Estimates for ideal, clean interfaces

Q: What does surrogate r2SCAN+rVV10 give for the orthorhombic Bi2GeO5(100)/orthorhombic bismuth metasilicate (110) interface?
A: The ideal work of separation is 0.9 J/m^2.

Q: What does surrogate r2SCAN+rVV10 give for the cubic zirconium dodecaboride (111)/trigonal Ti6O(0001) interface?
A: The ideal work of separation is 8.5 J/m^2.

Q: What does surrogate r2SCAN+rVV10 give for P6/mmm TaB2(10-11) on P6222 NbGe2(10-10)?
A: The ideal work of separation is 2.5 J/m^2.

Q: What does surrogate r2SCAN+rVV10 give for the fluorite-type PtIn2(110)/rock-salt magnesium oxide (100) interface (remark: this method failed a lab check: work of separation)?
A: The ideal work of separation is 0.5 J/m^2.

Q: What does surrogate r2SCAN+rVV10 give for R-3m PtCoO2(01-12) on P63/mmc Ta2AlC(0001)?
A: The ideal work of separation is 4.3 J/m^2.

Q: What does surrogate r2SCAN+rVV10 give for the cubic HoTl(110)/titanium dioxide (112) (I4_1/amd) interface (remark: this method failed a lab check: work of separation)?
A: The ideal work of separation is 1.9 J/m^2.

Q: What does surrogate r2SCAN+rVV10 give for the tetragonal tungsten monoboride (001)/orthorhombic FeAl3Si2(100) interface?
A: The ideal work of separation is 3 J/m^2.

Q: What does surrogate r2SCAN+rVV10 give for Pm-3m ZrIr3(111) on Fm-3m KH(100) (remark: this method failed a lab check: work of separation)?
A: The ideal work of separation is 1.2 J/m^2.

Task: estimate the surrogate r2SCAN+rVV10 result for the tetragonal Y2BiO2(001)/tetragonal zinc tin phosphide (110) interface (remark: this method failed a lab check: work of separation).
Answer: ideal work of separation 2.4 J/m^2

Task: estimate the surrogate r2SCAN+rVV10 result for Pm-3m RbGeI3(100) on Pnnm InS(100).
Answer: ideal work of separation 0.2 J/m^2

Q: What does surrogate r2SCAN+rVV10 give for the rhombohedral Pd20Te7(01-12)/orthorhombic silver copper sulfide (110) interface (remark: this method failed a lab check: work of separation)?
A: The ideal work of separation is 1.4 J/m^2.

Task: estimate the surrogate r2SCAN+rVV10 result for the cubic BaMoO3(110)/orthorhombic CsCuO(110) interface (remark: this method failed a lab check: work of separation).
Answer: ideal work of separation 0.4 J/m^2

Task: estimate the surrogate r2SCAN+rVV10 result for the C15 NdMg2(111)/cubic lanthanum tristannide (111) interface.
Answer: ideal work of separation 1.8 J/m^2

Q: What does surrogate r2SCAN+rVV10 give for the anti-ThCr2Si2-type La2BiO2(101)/hexagonal NdGa2(0001) interface?
A: The ideal work of separation is 1.9 J/m^2.

Q: What does surrogate r2SCAN+rVV10 give for the tetragonal BaCu2O2(001)/rhombohedral RbTmO2(0001) interface?
A: The ideal work of separation is 0.5 J/m^2.

Task: estimate the surrogate r2SCAN+rVV10 result for R-3 MgPdF6(01-12) on R-3c Cr2O3(01-12).
Answer: ideal work of separation 0.9 J/m^2

Q: What does surrogate r2SCAN+rVV10 give for the cubic calcium(100)/B2 TbMg(100) interface?
A: The ideal work of separation is 1.7 J/m^2.

Task: estimate the surrogate r2SCAN+rVV10 result for a film of lead(001) on platinum silicide (210) (remark: this method has passed no lab check, and failed one on pairs that react).
Answer: ideal work of separation 1.4 J/m^2

Q: What does surrogate r2SCAN+rVV10 give for the tetragonal Cu2CdSiTe4(001)/rhombohedral KLaO2(0001) interface?
A: The ideal work of separation is 0.3 J/m^2.

Q: What does surrogate r2SCAN+rVV10 give for the rhombohedral Bi3Se4(0001)/tetragonal VNi3(101) interface?
A: The ideal work of separation is 2.9 J/m^2.

Q: What does surrogate r2SCAN+rVV10 give for the hexagonal niobium nitride (10-12)/perovskite praseodymium scandate (101) interface (remark: this method failed a lab check: work of separation)?
A: The ideal work of separation is 2.8 J/m^2.

Task: estimate the surrogate r2SCAN+rVV10 result for the bcc cesium(110)/monoclinic Pd5B2(100) interface.
Answer: ideal work of separation 1.3 J/m^2

Q: What does surrogate r2SCAN+rVV10 give for a film of nickel monoaluminide (110) on anatase-type titanium dioxide (101) (remark: this method failed a lab check: a work of adhesion's change between two substrates)?
A: The ideal work of separation is 0.9 J/m^2.

Task: estimate the surrogate r2SCAN+rVV10 result for the hexagonal LaZn5(0001)/cubic zirconium dodecaboride (111) interface.
Answer: ideal work of separation 4.1 J/m^2